Machine-learning estimates, not calculations

Compound	Method	Remark	Interfacial work of separation [J/m²]
Pn-3m SiC<sub>2</sub>N<sub>4</sub>(100) grown on I4<sub>1</sub>/a BaAu<sub>2</sub>O<sub>4</sub>(100)	surrogate r²SCAN+rVV10	-	1.23
Pm-3m lanthanum hexaboride (111) grown on Pm-3m TmTl(110)	surrogate r²SCAN+rVV10	-	1.91
Pt3Sn(111) on ZrSi(210) (FeB structure)	surrogate r²SCAN+rVV10	this method has passed no lab check, and failed one on pairs that react	3.4
Fm-3m platinum(111) grown on P4<sub>2</sub>/mnm tantalum dioxide (100)	surrogate r²SCAN+rVV10	-	2.41
Pnma titanium monoboride (101) grown on Pm-3m niobium monoxide (100)	surrogate r²SCAN+rVV10	-	4.89
Pbca hafnium oxide (010) grown on Pm-3m Sr<sub>3</sub>BiN(110)	surrogate r²SCAN+rVV10	-	1.06
P4<sub>3</sub>2<sub>1</sub>2 copper(I) sulfide (100) grown on F-43m gallium nitride (110)	surrogate r²SCAN+rVV10	-	0.66
F-43m gallium arsenide (111)B grown on P-3m1 lanthanum oxyselenide (0001)	surrogate r²SCAN+rVV10	-	1.01
P63/mmc Re(0001) on Pbcn FeAl3Si2(110)	surrogate r²SCAN+rVV10	-	4.23
Fm-3m HfO2(111) on R-3c GaF3(0001)	surrogate r²SCAN+rVV10	-	1.31
Fd-3m YIr<sub>2</sub>(100) grown on Cmcm indium(I) iodide (010)	surrogate r²SCAN+rVV10	this method failed a lab check: work of separation	2.04
Im-3m lithium(110) grown on I4/mmm strontium orthotitanate (110)	surrogate r²SCAN+rVV10	this method failed a lab check: work of separation	1.09
CuAu(101)/polar orthorhombic hafnia-type zirconia(110) stack	surrogate r²SCAN+rVV10	this method failed a lab check: a work of adhesion's change between two substrates	1.21
Pm-3m TiRe(110) on R-3m PdCoO2(0001)	surrogate r²SCAN+rVV10	-	6.23
Fm-3m ThGe(100) grown on I4/mcm strontium disulfide (112)	surrogate r²SCAN+rVV10	this method failed a lab check: work of separation	1.15
Pm-3m cesium auride (110) grown on Fm-3m rubidium hexachlorostannate (110)	surrogate r²SCAN+rVV10	-	0.3